Estimated by a model fitted to DFT

ML-predicted r2SCAN+rVV10 predicts that P6/mmm AlB2(10-11) on P6/mmm LaGa2(10-12) has a work of separation per unit area of 1.8 J m⁻².

ML-predicted r2SCAN+rVV10 gives CoSi(100) covered by FePt(101) a work of separation per unit area of 3.4 J m⁻².

ML-predicted r2SCAN+rVV10 gives YH$_{2}$(110) covered by Th(100) a work of separation per unit area of 1.9 J m⁻².

ML-predicted r2SCAN+rVV10 predicts that Nd$_{2}$O$_{3}$(0001) covered by TiSi$_{2}$(001) (Cmcm) (remark: this method failed a lab check: work of separation) has a work of separation per unit area of 1.3 J m⁻².

ML-predicted r2SCAN+rVV10 predicts that MgCu$_{2}$(110) covered by PtAl(110) has a work of separation per unit area of 3.5 J m⁻².

ML-predicted r2SCAN+rVV10 predicts that Sr$_{3}$Sn$_{2}$O$_{7}$(100) covered by SrS$_{2}$(112) has a work of separation per unit area of 0.8 J m⁻².

ML-predicted r2SCAN+rVV10 predicts that Li(110)/OsO$_{2}$(101) (remark: this method has passed no lab check, and failed one on pairs that react) has an interface separation energy of 2.9 J m⁻².

ML-predicted r2SCAN+rVV10 gives hexagonal InGaO₃ (10-12) on a cubic Tl₂PtCl₆ (100) substrate a work of separation per unit area of 0.4 J m⁻².

ML-predicted r2SCAN+rVV10 gives LaMg$_{3}$(111) covered by Ir(100) a work of separation per unit area of 4.3 J m⁻².

ML-predicted r2SCAN+rVV10 gives I4/m Zr5Te4(100) on Pm-3m ThTe(110) a work of separation per unit area of 0.9 J m⁻².

ML-predicted r2SCAN+rVV10 gives BaH$_{2}$(001) covered by Co$_{2}$B(101) (remark: this method failed a lab check: work of separation) a work of separation per unit area of 1.5 J m⁻².

ML-predicted r2SCAN+rVV10 predicts that ThS$_{2}$(100) covered by VTc(110) (remark: this method failed a lab check: work of separation) has a work of separation per unit area of 2.2 J m⁻².

ML-predicted r2SCAN+rVV10 predicts that trigonal La$_{2}$O$_{3}$(0001) covered by hexagonal YSi$_{2}$(10-10) (remark: this method failed a lab check: work of separation) has a work of separation per unit area of 0.9 J m⁻².

ML-predicted r2SCAN+rVV10 predicts that Fd-3m Lu2Ti2O7(110) on Fd-3m Lu2Sn2O7(110) has a work of separation per unit area of 1.7 J m⁻².

ML-predicted r2SCAN+rVV10 predicts that I4/mcm CoSn2(110) on I41/amd NbBO4(110) (remark: this method failed a lab check: work of separation) has a work of separation per unit area of 1 J m⁻².

ML-predicted r2SCAN+rVV10 gives Cr$_{5}$B$_{3}$(001) covered by NbP(001) a work of separation per unit area of 4.9 J m⁻².

ML-predicted r2SCAN+rVV10 predicts that I4/mmm NbGa3(101) on I4/mcm Hf2Si(211) has a work of separation per unit area of 3.4 J m⁻².

ML-predicted r2SCAN+rVV10 predicts that AgScO$_{2}$(0001) covered by Ba$_{3}$P$_{2}$O$_{8}$(0001) has a work of separation per unit area of 1.1 J m⁻².

ML-predicted r2SCAN+rVV10 predicts that BaZrO$_{3}$(110) covered by Ti$_{5}$Si$_{3}$(10-10) (remark: this method failed a lab check: work of separation) has a work of separation per unit area of 2.3 J m⁻².

ML-predicted r2SCAN+rVV10 predicts that PtTe(0001) covered by Mo$_{3}$Si(100) has a work of separation per unit area of 2.2 J m⁻².

ML-predicted r2SCAN+rVV10 predicts that Mo$_{3}$Ga(110) covered by Zr$_{3}$Te(110) has a work of separation per unit area of 4.7 J m⁻².

ML-predicted r2SCAN+rVV10 gives TiN(100) covered by NdSe(100) a work of separation per unit area of 1.2 J m⁻².

ML-predicted r2SCAN+rVV10 predicts that Li(110)/VSi$_{2}$(0001) (remark: this method has passed no lab check, and failed one on pairs that react) has an interface separation energy of 1.8 J m⁻².

ML-predicted r2SCAN+rVV10 gives Fe(110)/ZrSi(210) (remark: this method has passed no lab check, and failed one on pairs that react) an interface separation energy of 3.7 J m⁻².

ML-predicted r2SCAN+rVV10 predicts that Al3Sc(111) on MgO(001) (rock salt structure) (remark: this method failed a lab check: a work of adhesion's change between two substrates) has an interface separation energy of 0.7 J m⁻².

ML-predicted r2SCAN+rVV10 gives ZrIr$_{3}$(100) covered by AuSn$_{4}$(010) a work of separation per unit area of 3.5 J m⁻².

ML-predicted r2SCAN+rVV10 predicts that Y(0001)/VB(111) (remark: this method has passed no lab check, and failed one on pairs that react) has an interface separation energy of 3.5 J m⁻².

ML-predicted r2SCAN+rVV10 gives AgScO$_{2}$(01-12) covered by TiAl(101) (remark: this method failed a lab check: work of separation) a work of separation per unit area of 2.6 J m⁻².

ML-predicted r2SCAN+rVV10 gives LaOS(111) covered by WN(10-10) (remark: this method failed a lab check: work of separation) a work of separation per unit area of 0.8 J m⁻².

ML-predicted r2SCAN+rVV10 predicts that Fm-3m ScSe(100) on Cmcm YGe(001) has a work of separation per unit area of 1 J m⁻².

ML-predicted r2SCAN+rVV10 predicts that CrB(010) covered by Zr$_{2}$Ni(211) has a work of separation per unit area of 5.1 J m⁻².

ML-predicted r2SCAN+rVV10 predicts that La$_{2}$O$_{2}$S(0001) covered by K$_{2}$PdCl$_{6}$(111) has a work of separation per unit area of 0.7 J m⁻².